Estimated by a model fitted to DFT

Compound, Symmetry, System, Functional, Remark, Result
rutile germania, -, Sb dopant on a Ge site next to interstitial Cu, ML-hybrid DFT (HSE06), -, binding energy (positive if they attract) (Sb_Ge(+1) + Cu_i(+2) → Sb_Ge–Cu_i(+3)) -0.85 eV
4H-silicon carbide, -, "diffusion of C-site F via C vacancies, q=+1", ML-hybrid DFT (HSE06), -, migration barrier 4.04 eV
hafnia (HfO₂), #29, Cu dopant on a Hf site next to a Zr dopant on a Hf site, surrogate hybrid DFT (HSE06), -, binding energy (positive if they attract) (Cu_Hf(-1) + Zr_Hf(0) → Cu_Hf–Zr_Hf(-1)) 0.15 eV
rutile stannic oxide, #136, F dopant on an O site next to a W dopant on a Sn site, surrogate hybrid DFT (HSE06), -, binding energy (positive if they attract) (Fermi level at mid-gap) -0.74 eV
beta-gallium(III) oxide, -, Cd dopant on a Ga site next to a N dopant on an O site, ML-predicted hybrid DFT (HSE06), shallow levels aren't counted, transition level above valence band (+4/+3) 0.49 eV
rhombohedral perovskite LAO, -, Ga dopant on a La site next to an Y dopant on an Al site, ML-estimated hybrid DFT (HSE06), shallow levels aren't counted, transition level above valence band (+2/+1) 0.24 eV
zinc-blende SiGe, F-43m, "Bi on Ge's site next to interstitial Ge, an ordered alloy", surrogate hybrid DFT (HSE06), shallow levels aren't counted, transition level above valence band (+3/+1) 0.16 eV
alpha-aluminum oxide, #167, Ag dopant on an Al site next to a La dopant on an Al site, ML-predicted hybrid DFT (HSE06), -, binding energy (positive if they attract) (Ag_Al(0) + La_Al(+1) → Ag_Al–La_Al(+1)) 0.94 eV